1. SrMgPd<sub>2</sub>Ga<sub>2</sub> (P-3m1, no. 164): ML-r2SCAN plasma frequency 5.65 eV
2. Cr<sub>32</sub>Ni<sub>3</sub>Al (P4mm, no. 99): ML-r2SCAN plasma frequency 1.69 eV
3. AgAuSe<sub>2</sub>S<sub>2</sub> (C2/m, no. 12): ML-r2SCAN+rVV10 plasma frequency 0.49 eV
4. La<sub>2</sub>PdAuC (P4/mmm, no. 123): ML-r2SCAN plasma frequency 4.44 eV
5. Hf<sub>4</sub>TiRu<sub>5</sub> (Pmm2, no. 25): ML-r2SCAN plasma frequency 4.20 eV
6. Ca<sub>3</sub>Rh<sub>3</sub>Sn (P4/nbm, no. 125): ML-r2SCAN plasma frequency 2.77 eV
7. Sr<sub>2</sub>AgZn<sub>6</sub>Al (C2/m, no. 12): ML-r2SCAN plasma frequency 3.84 eV
8. Sc2Re3Si (P63/mmc): ML-r2SCAN plasma frequency 3.56 eV